Compound; Method; Remark; Ideal work of separation (W_sep) [J/m2]
I41md NbP(001) on Ia-3 In2O3(100), fit 2; ML-r2SCAN+rVV10; this method failed a lab check; 3.2
La2BiO2(101) deposited on CdZnTe2(001) [zincblende (100)]; ML-r2SCAN+rVV10; this method failed a lab check; 0.9
SrTiN2(001) deposited on MgF2(100); ML-r2SCAN+rVV10; this method failed a lab check; 0.4
CaBr2(010) deposited on Ba2PCl(0001); ML-r2SCAN+rVV10; this method failed a lab check; 0.5
Immm CsO(011) on P63/mmc Ti(0001); ML-r2SCAN+rVV10; this method failed a lab check; 0.5
Mg3Sb2(0001) deposited on HfGeO4(112), coincidence cell 2; ML-r2SCAN+rVV10; this method failed a lab check; 2.0
SnO(001) deposited on AlN(11-20), coincidence cell 2; ML-r2SCAN+rVV10; this method failed a lab check; 0.6
BaMoO3(100) deposited on Cu2CdGeTe4(001); ML-r2SCAN+rVV10; this method failed a lab check; 1.0
cubic ZnS(110) deposited on KCl(110); ML-r2SCAN+rVV10; this method failed a lab check; 0.4
4H SiC(11-20) deposited on Ca2Ta2O7(110); ML-r2SCAN+rVV10; this method failed a lab check; 1.2
Cu2S(100) deposited on CaCN2(11-20); ML-r2SCAN+rVV10; this method failed a lab check; 0.7
PtSi(100) deposited on Ca3BiN(110); ML-r2SCAN+rVV10; this method failed a lab check; 1.9
Ni3Si(100) deposited on InGaN2(100) [wurtzite (11-20)]; ML-r2SCAN+rVV10; this method failed a lab check; 3.1
Ti2InN(0001) deposited on Pt2Si(101); ML-r2SCAN+rVV10; this method failed a lab check; 4.3
PbSb2O6(10-12) deposited on MnSe(100); ML-r2SCAN+rVV10; this method failed a lab check; 1.0
YRh2(100) deposited on ScAlCO(01-12); ML-r2SCAN+rVV10; this method failed a lab check; 2.2
TiTc(110) deposited on Mo(100), coincidence cell 4; ML-r2SCAN+rVV10; this method failed a lab check; 5.0
hexagonal MoS2(0001) deposited on CaZrO3(010), coincidence cell 2; ML-r2SCAN+rVV10; this method failed a lab check; 0.5
I41/amd Sn(110) on P4/nmm LaOBr(001); ML-r2SCAN+rVV10; this method failed a lab check; 0.2
TiGe2(010) deposited on SrNbO3(010); ML-r2SCAN+rVV10; this method failed a lab check; 1.7
Ibam Ba2ZnAs2(110) on P63/mmc MoTe2(0001); ML-r2SCAN+rVV10; this method failed a lab check; 0.4
NaCl(100) deposited on RuAs2(001); ML-r2SCAN+rVV10; this method failed a lab check; 0.4
R-3c LaAlO3(01-12) on F-43m HgTe(110); ML-r2SCAN+rVV10; this method failed a lab check; 0.8
YPt2(111) deposited on GaP(111)B; ML-r2SCAN+rVV10; this method failed a lab check; 2.9
Ta(110) deposited on BeO(0001)A; ML-r2SCAN+rVV10; this method failed a lab check; 2.3
TiO2(112) (I4_1/amd) deposited on Sb2Te3(0001); ML-r2SCAN+rVV10; this method failed a lab check; 0.2
P63/mcm Sc5Si3(10-11) on Pnma Sr3GeO(100); ML-r2SCAN+rVV10; this method failed a lab check; 1.3
Fd-3m YNi2(111) on Pnma YScO3(110); ML-r2SCAN+rVV10; this method failed a lab check; 2.3
hexagonal CdSe(0001)A deposited on Ba3P4(100); ML-r2SCAN+rVV10; this method failed a lab check; 1.0
AgAlSe2(101) deposited on TaB2(0001), coincidence cell 4; ML-r2SCAN+rVV10; this method failed a lab check; 2.4
Ag(111) deposited on Ga2Te5(100); ML-r2SCAN+rVV10; this method failed a lab check; 0.8
BiTi8O7(010) deposited on c-BN(100); ML-r2SCAN+rVV10; this method failed a lab check; 3.2